Predictions of a model fitted to DFT for real and hypothetical materials (not calculations)

With ML-r²SCAN, we obtain for PtBa₂S₄O₈ (110) [Cmmm, orthorhombic] a surface energy per unit area of 0.28 J/m2.
Calculations on RaB4S7 [Pmn21] with ML-r²SCAN yield a shear modulus of 53 GPa.
Calculations on the tantalum carbide (100)/1L-HfS₂ contact with ML-r²SCAN+rVV10 with HSE06 band edges (remark: this method failed a lab check) yield a Schottky barrier to the conduction band of 0.25 eV.
Calculations on 50TiO₂·19Ta₂O₅·31SiO₂ glass with an ML model of a learned potential yield a volumetric mass density of 4.55 g cm⁻³.
With ML-r²SCAN with HSE06 band edges, we obtain for a ScNi₂/silicon(001) Schottky contact, with C segregated at the interface (remark: this method failed a lab check) a Schottky barrier to the conduction band of 0.33 eV.
Calculations on AuZnP3O9·3H2O [P-1] with ML-r²SCAN0 yield a formation energy of -1.68 eV per atom.
With an ML model of a dielectric-dependent hybrid with spin–orbit coupling, we obtain for a Pb₀.₅Ba₀.₅TiO₃/Pb₀.₅Ba₀.₅SnO₃ heterostructure grown on Sr₀.₅Pb₀.₅ZrO₃(001) (remark: this method failed a lab check) a hole barrier from Ba₀.₅Pb₀.₅TiO₃ into Ba₀.₅Pb₀.₅SnO₃ of 0.77 eV.
Calculations on Ge₁₉As₄₆Te₃₅ glass with ML-r²SCAN+rVV10 (remark: a learned potential made the glass) yield a formation energy of 0.09 eV per atom.
With ML-r²SCAN, we obtain for CaZnF4 [Cmcm] an average electron effective mass of 0.58 m0.
With ML-r²SCAN, we obtain for Pd₃Ga₃Zn₂Mg₂Sr₂ [Pmmm, orthorhombic] a formation energy of -0.54 eV per atom.
Calculations on Inᵢ migration in pyrochlore In₂Mn₂O₇ (ion charge: 3, path: the easiest) with ML-r²SCAN+U on a learned potential's paths yield an activation energy for migration of 1.38 eV.
Calculations on Bi₃Ba₆Rb₂CsF₂₄ (112) [I4/mmm, tetragonal] with ML-r²SCAN yield a VBM depth below vacuum of 6.75 eV.
With ML-r²SCAN, we obtain for the a-SiO₂/a-HfO₂ heterostructure with a ternary oxide interlayer of 75 cation% Ca and 25 cation% Zr (remark: a learned potential made the glass; this method failed a lab check; the HfO2 is largely crystalline) a shift in threshold voltage of -0.691 V.
With ML-r²SCAN+rVV10 with HSE06 band edges, we obtain for the strontium cyanamide (01-12)/silver molybdate (110) heterojunction a hole barrier from SrCN₂ into Ag₂MoO₄ of 0.46 eV.
With ML-r²SCAN+rVV10, we obtain for calcium sulfide (100)/InGaP₂(112) [zincblende (110)] (remark: this method failed a lab check) a separation work of 0.45 J/m2.
Calculations on BiMn₅Te₃Se₄ [P4/mmm, tetragonal] with ML-r²SCAN+rVV10 yield a ħω_p of 2.32 eV.
Calculations on Ga₂₄As₁₆Sb₄₇S₁₃ glass with ML-r²SCAN+rVV10 (remark: a learned potential made the glass) yield a volumetric mass density of 5.42 g cm⁻³.
With ML-r²SCAN, we obtain for Os4BeSi2Ni [I4/mcm] a bulk elastic modulus of 300 GPa.
With ML-r²SCAN, we obtain for Al₉Mn₁₂ZrY₁₁La₄ [Cmmm, orthorhombic] a ħω_p of 1.60 eV.
With ML-r²SCAN+rVV10 with HSE06 band edges, we obtain for C-type praseodymium(III) oxide (100) with an yttrium tetraboride (001) overlayer (remark: this method failed a lab check; 4f levels left out) a Schottky barrier to the conduction band of 1.23 eV.
Calculations on the (114) surface of Ag2BeGeS4 [I-42m] (from the bulk band edges) with ML-HSE yield a VBM depth below vacuum of 6.32 eV.
Calculations on MgFe₃Ba₄ [P4/mmm, tetragonal] with ML-r²SCAN yield a bulk resistivity at room temperature of 88 μΩ·cm.
Calculations on a PdIn/β-Ga₂O₃(100) Schottky contact with ML-r²SCAN with HSE06 band edges (remark: this method failed a lab check) yield a Schottky barrier to the conduction band of 0.48 eV.
Calculations on Si₅Sb₂₄Se₆₆S₅ glass with an ML model of a learned potential yield a volumetric mass density of 4.66 g cm⁻³.
With ML-r²SCAN+rVV10, we obtain for PdNiTe₂ [P2₁2₁2, orthorhombic] a formation energy of -0.25 eV per atom.
With ML-r²SCAN, we obtain for BH₇C₂NClF [P2₁/c, monoclinic] an average electron effective mass of 1.53 m0.
Calculations on an O vacancy (VO) in Ag₄Ta₂K₄O₉ [P-1, triclinic] with ML-HSE (remark: further charges may be stable) yield a (+1/0) level relative to the valence band maximum of 1.24 eV.
With ML-r²SCAN, we obtain for SnCo₂Ta [Cm, monoclinic] an estimated bandgap energy of 0.00 eV.
Calculations on NaAgAs2 [Pna21] with ML-r²SCAN yield a bulk elastic modulus of 38.8 GPa.
With ML-r²SCAN, we obtain for Pd₄Ir₆GaTa [P-3m1, trigonal] an estimated bandgap energy of 0.00 eV.
Calculations on Sn₁₁H₁₁BrO₂S [P-1, triclinic] with ML-r²SCAN+rVV10 yield an average electron effective mass of 0.69 m0.
With ML-r²SCAN+rVV10, we obtain for FeY₄Te₃ [I4/mmm, tetragonal] a formation energy of -1.10 eV per atom.